# Learned estimates of DFT results for materials that may not exist (not calculations)

At the ML-r2SCAN meta-GGA level, a neutral Ag vacancy in Ag2NbO2(PO4) (C2/m) (Ag-rich) shows an energy of formation of 1.05 eV.

At the ML-r2SCAN meta-GGA level, a neutral missing Sr atom (VSr) in Ba2SrZn (P4mm, #99) (μ_Sr at the Sr-rich limit) shows an energy of formation of 1.21 eV.